# Predictions of a model fitted to DFT for materials that may not exist (not calculations)

crystal & symmetry & system & theory & result \\
\hline
AsGe2Mg2P3 & C2 & at 300 kelvin & ML-r²SCAN+rVV10 & phonon thermal conductivity (κ_ph) 17.1 W/mK \\
BC3Er3 & P4/mmm & - & ML-r²SCAN & reflectivity at 550 nm 32.3 % \\
Co19Ga3V3Zn16 & I4mm & - & ML-r²SCAN & lowest plasmon excitation energy 15.4 eV \\
B2FeO4S2Sn & P-1 & at 300 kelvin & ML-r²SCAN+U & LTC along the c-axis 1.69 W/mK \\